To the reader: each result here is what a machine-learned model estimates the named functional would give, not a calculation or measurement. Some random noise has been added.

Estimated pair binding energy for neutral pair from neutral constituents (energy released on pairing) for the complex formed by O-site Se and O-site N in HfZrO₄ (Pc, No. 7, ordered mixed crystal) (estimated HSE06 hybrid DFT): 0.7 eV.
The value we adopt for the estimated HSE06 hybrid DFT binding energy of the complex for neutral pair from neutral constituents (positive if bound) of the (S_{i}–Nb_{Al}) defect complex in zinc-blende AlAs is 2.29 eV.
The estimated HSE06 hybrid DFT data give the pairing energy (neutral pair from neutral constituents, isolated defects minus complex) for a defect pair of a H-for-Se substitution and a Re-for-W substitution in 2H-WSe2 as 0.6 eV.
Turning to the Zn_Ti-N_i associate in rutile TiO2, the estimated HSE06 hybrid DFT binding energy of the complex (neutral defects, energy released on pairing) amounts to about 1.93 eV.
The table lists the estimated HSE06 hybrid DFT complex binding energy (isolated defects minus complex) for neutral defects for a defect pair of the carbon interstitial and the vanadium interstitial in tetragonal tin monoxide as 1.0 eV.
